amorphous Fe60Ta21Zr19 oxide was studied in ML-DFT-r2SCAN (remark: a learned potential made the glass), where its static dielectric constant equals 18.3. a Pt3In contact to Ge(111) was studied in ML-DFT-r2SCAN, where its interface energy equals -0.25 J/m². a WRh3 contact to Ga2AsSb(110) was studied in ML-DFT-r2SCAN, where its interface energy equals 0.45 J/m². Within ML-r2SCAN+rVV10 with HSE06 band edges, I-42d CuGaSe2(101) covered by Fm-3m ZrN(100) (remark: this method failed a lab check) is found to have an electron barrier of 0.50 eV. Within ML-DFT-r2SCAN, the Sn3Pd–amorphous SiO2 interface (remark: a learned potential made the glass) is found to have a unrelaxed work of separation of 0.04 J/m². the InxGa1−xAs (x = 0.625)–Al0.125Ga0.875P0.625Sb0.375 heterointerface, strained to AlAs (001) was studied in ML-HSE06 + spin-orbit coupling (remark: this method failed a lab check), where its hole barrier from the first layer into the second equals 0.00 eV. Within an ML model of a dielectric-dependent hybrid + spin-orbit coupling, the K0.5Ag0.5Ta0.5Nb0.5O3–SrGeO3 heterointerface, strained to PrScO3 (001) (remark: this method failed a lab check) is found to have a hole barrier from the first layer into the second of 0.00 eV. triclinic CuSiV (space group P-1, No. 2) was studied in ML-DFT-HSE06, where its predicted band gap equals 0.00 eV. Within ML-r2SCAN+rVV10, a-S44Sb16Se40 (remark: a learned potential made the glass) is found to have a Young's modulus of 13.8 GPa. a Ca2In contact to β-Ga2O3(-201) was studied in ML-r2SCAN with HSE06 band edges (remark: this method failed a lab check), where its electron barrier equals -0.18 eV. triclinic LaBe2Si3Sb3P4 (space group P-1, No. 2) was studied in ML-DFT-HSE06, where its predicted band gap equals 0.59 eV. Within ML-r2SCAN+rVV10, single-layer GaTe/CoSi2(111) is found to have a unrelaxed work of separation of 0.33 J/m². Within ML-r2SCAN+rVV10 with HSE06 band edges, Sc(0001) on LaAlO3(10−10) (rhombohedral perovskite structure) is found to have an electron barrier of 1.02 eV. Within ML-HSE06 + spin-orbit coupling, the Ge1−xSnx (x = 0.09375)–ZnS0.5Se0.25Te0.25 heterointerface, strained to Ge (110) (remark: this method failed a lab check) is found to have an electron barrier from the first layer into the second of 0.27 eV. cubic Sr2Nb2O7 (space group Fd-3m, No. 227) was studied in ML-DFT-HSE06 (remark: without LO-TO splitting), where its highest zone-center phonon frequency equals 874 cm-1. Within ML-r2SCAN+rVV10 with HSE06 band edges, HfGeO4(112) with a Cr(110) overlayer is found to have an electron barrier of 2.24 eV. a-As34Sb18Te48 was studied in ML-r2SCAN+rVV10 (remark: a learned potential made the glass), where its density equals 5.57 g/cm³. Pnma Sb2S3(100) covered by Fm-3m LaBi(100) was studied in ML-r2SCAN+rVV10 with HSE06 band edges (remark: this method failed a lab check), where its electron barrier equals 0.27 eV. Within ML-DFT-r2SCAN, the (110) cubic CaLaAsTe surface (space group F-43m, No. 216) is found to have a surface energy of 0.73 J/m2. the (110) monoclinic Mn5FeCo4 surface (space group C2/m, No. 12) was studied in ML-DFT-r2SCAN, where its surface energy equals 2.38 J/m2. Bi on Se's site in InSiSe3 (space group P-31m) was studied in ML-DD-RSH-CAM (remark: further charges may be stable), where its transition level above valence band (+1/0) equals 1.09 eV. Within ML-DFT-r2SCAN, orthorhombic La2Mg3Sn (space group Fmmm, No. 69) is found to have a plasma frequency of 2.30 eV. Within ML-r2SCAN+rVV10, a dilute Co solute in Ag (space group R-3m) is found to have a heat of solution from its element of 1.22 eV. monoclinic Ca4MnO5 (space group C2/m, No. 12) was studied in ML-r2SCAN+U, where its mean electron effective mass equals 0.68 m_e. Within an ML model of a dielectric-dependent hybrid + spin-orbit coupling, the β-Al0.25In0.5Ga1.25O3–β-AlxIn1−xGaO3 (x = 0.75) heterointerface, strained to β-Ga2O3 (001) (remark: this method failed a lab check) is found to have a hole barrier from the first layer into the second of 0.22 eV. Within ML-DFT-r2SCAN, hexagonal Os5Ir2B7 (space group P-6m2, No. 187) is found to have a phonon-limited resistivity at 300 K of 11.3 μΩ cm. Within ML-DFT-r2SCAN, Li3PtSc3O8 (space group C2/c) is found to have a hole mass of 2.98 m_e. Ibam Ba2ZnAs2(110) on Pca21 Bi2MoO6(120) was studied in ML-r2SCAN+rVV10 with HSE06 band edges, where its valence offset (film less substrate) equals 2.87 eV. trigonal La3Mg4Sn5Sb3Ir6Pt4 (space group P3m1, No. 156) was studied in ML-DFT-r2SCAN, where its plasma frequency equals 3.39 eV. Within ML-DFT-HSE06, a neutral O-site vacancy in hexagonal Tl2ZrMn3O9 (space group P63/m, No. 176) (O-rich limit) is found to have a formation energy of 2.33 eV. the (112) tetragonal NiPt3 surface (space group I4/mmm, No. 139) was studied in ML-DFT-r2SCAN, where its work function equals 5.37 eV. Within ML-r2SCAN+rVV10, amorphous Al77Ge23 oxide (remark: a learned potential made the glass) is found to have a density of 3.63 g/cm³.